# Surrogate-model predictions (not simulated directly)

Calculations on Ge4Ni9Sn7Ti2 [Fmm2] with ML-DFT-r2SCAN yield a reflectivity for light of wavelength 633 nm of 55.5 %.
With ML-DFT-HSE06, we obtain for Be2P2Sr [P4_2/mnm] an estimated direct band gap of 1.39 eV.
With ML-DFT-r2SCAN, we obtain for As36Ca3Ir13Ta2W [Amm2] an interband ε2 at 1 eV of 7.0.
Calculations on a tellurium atom occupying an oxygen lattice site (Te(O)) in Ca4O19P6 [P-1] (in the growth that favours it most) with ML-r2SCAN with HSE06 band edges (remark: further charges may be stable) yield a formation energy in the +1 charge state with the Fermi level at the valence band maximum of -0.06 eV.